Estimates for ideal, clean interfaces

crystal  theory  remark  work of separation per unit area [J m-2]
TbZn(111) [Pm$\bar{3}$m] on Nb(110) [Im$\bar{3}$m]  ML-predicted r²SCAN+rVV10  -  3
Pm-3m BaNbO3(100) on P4/mbm V3B2(110)  ML-predicted r²SCAN+rVV10  -  3.16
Ta$_5$B$_6$(010) [Cmmm] on SiO$_2$(110) [I$\bar{4}$2d]  ML-predicted r²SCAN+rVV10  this method failed a lab check: work of separation  1.96
Mo(110) [Im$\bar{3}$m] on AgI(110) [F$\bar{4}$3m]  ML-predicted r²SCAN+rVV10  this method failed a lab check: work of separation  1.53
I4/m Nb5Te4(100) on R-3m Bi2Te2S(0001)  ML-predicted r²SCAN+rVV10  this method failed a lab check: work of separation  0.18
ZrS$_2$(0001) [P$\bar{3}$m1] on GaN(110) [F$\bar{4}$3m]  ML-predicted r²SCAN+rVV10  -  0.44
ZrH$_2$(101) [I4/mmm] on Cr$_3$C$_2$(101) [Pnma]  ML-predicted r²SCAN+rVV10  -  3.16
Fe$_4$N(111) [Pm$\bar{3}$m] on LaZn$_5$(0001) [P6/mmm]  ML-predicted r²SCAN+rVV10  -  3.45
WSi$_2$(101) [I4/mmm] on Pa(110) [I4/mmm]  ML-predicted r²SCAN+rVV10  -  3.73
Ta$_2$C(0001) [P$\bar{3}$m1] on RbLuSe$_2$(10$\bar{1}$4) [R$\bar{3}$m]  ML-predicted r²SCAN+rVV10  this method failed a lab check: work of separation  1.15
Ir(111) [Fm$\bar{3}$m] on RuIn$_3$(101) [P4$_2$/mnm]  ML-predicted r²SCAN+rVV10  this method failed a lab check: work of separation  3.16
CrB(010) [Cmcm] on AlTaO$_4$(010) [Pbcn]  ML-predicted r²SCAN+rVV10  this method failed a lab check: work of separation  1.98
NbSe$_2$(0001) [P6$_3$/mmc] on Ti$_3$O(10$\bar{1}$0) [P$\bar{3}$1c]  ML-predicted r²SCAN+rVV10  -  2.41
Tb(10$\bar{1}$0) [P6$_3$/mmc] on LaCd(100) [Pm$\bar{3}$m]  ML-predicted r²SCAN+rVV10  -  1.92
SrHg(111) [Pm$\bar{3}$m] on Rb$_2$O(111) [Fm$\bar{3}$m]  ML-predicted r²SCAN+rVV10  this method failed a lab check: work of separation  0.59
ZrO$_2$(100) [P4$_2$/nmc] on TlCl(100) [Pm$\bar{3}$m]  ML-predicted r²SCAN+rVV10  -  0.34
CuInS$_2$(110) [I$\bar{4}$2d] on KLaO$_2$(10$\bar{1}$4) [R$\bar{3}$m]  ML-predicted r²SCAN+rVV10  -  0.75
P-6m2 MoP(0001) on P63/mmc GaS(0001)  ML-predicted r²SCAN+rVV10  this method failed a lab check: work of separation  1.3
KDyS$_2$(10$\bar{1}$1) [R$\bar{3}$m] on GeSe(100) [Pnma]  ML-predicted r²SCAN+rVV10  -  0.36
Hf$_3$AlN(021) [Cmcm] on RuAl(100) [Pm$\bar{3}$m]  ML-predicted r²SCAN+rVV10  -  6.34
Ag$_2$SiO$_3$(011) [P2$_1$2$_1$2$_1$] on PtO$_2$(100) [Pnnm]  ML-predicted r²SCAN+rVV10  -  1.75
Pt$_3$Ge(101) [I4/mcm] on ErAs(100) [Fm$\bar{3}$m]  ML-predicted r²SCAN+rVV10  -  2.24
CaAg(111) [Cmcm] on Ti$_5$Si$_3$(10$\bar{1}$0) [P6$_3$/mcm]  ML-predicted r²SCAN+rVV10  -  2
Ni$_3$P(110) [I$\bar{4}$] on Ba$_2$Nb$_5$O$_9$(001) [P4/mmm]  ML-predicted r²SCAN+rVV10  -  1.48